Within ML-r2SCAN with HSE06's shift, glassy (HfO₂)₀.₆₂₇(Al₂O₃)₀.₂₀₅(SiO₂)₀.₁₆₉ (remark: a learned potential made the glass; this method failed a lab check) is found to have a predicted Tauc-plot optical bandgap of 5.79 eV.
Within ML-r2SCAN with HSE06's shift, amorphous Ti70La30 oxide (remark: a learned potential made the glass; this method failed a lab check) is found to have a predicted Tauc-plot optical bandgap of 4.27 eV.
glassy (SiO₂)₀.₅₈(TeO₂)₀.₄₂ was studied in ML-r2SCAN with HSE06's shift (remark: a learned potential made the glass; this method failed a lab check), where its predicted Tauc-plot optical bandgap equals 3.89 eV.
Si$_{0.78}$Te$_{0.15}$B$_{0.07}$O$_x$ glass was studied in ML-r2SCAN with HSE06's shift (remark: a learned potential made the glass; this method failed a lab check), where its predicted Tauc-plot optical bandgap equals 4.74 eV.